Figure 3. Structure of Al<sub>0.1</sub>In<sub>0.53</sub>Ga<sub>0.37</sub>As<sub>0.7</sub>P<sub>0.3</sub>, whose ML-estimated band gap energy is 1.26 eV. Figure 3. Structure of CaCuCl<sub>4</sub>, whose ML-estimated band gap energy is 2.86 eV. Figure 3. Structure of Rb<sub>2</sub>GeBr<sub>3</sub>Cl<sub>3</sub>, whose ML-estimated band gap energy is 3.05 eV. Figure 3. Structure of Gd<sub>2</sub>Pd<sub>2</sub>S<sub>2</sub>O<sub>5</sub>, whose ML-estimated band gap energy is 1.60 eV. Figure 3. Structure of Co<sub>0.31</sub>Zn<sub>0.69</sub>Fe<sub>2</sub>O<sub>4</sub>, whose ML-estimated band gap energy is 2.12 eV. Figure 3. Structure of CsNdSe<sub>2</sub> [R-3m], whose ML-estimated band gap energy is 2.95 eV. Figure 3. Structure of Pb<sub>0.42</sub>Sn<sub>0.58</sub>S<sub>0.92</sub>, whose ML-estimated band gap energy is 0.52 eV. Figure 3. Structure of Sn<sub>0.3</sub>In<sub>0.7</sub>Bi<sub>2</sub>Te<sub>4</sub>, whose ML-estimated band gap energy is 0.18 eV. Figure 3. Structure of HoCdO<sub>3</sub>, whose ML-estimated band gap energy is 3.05 eV.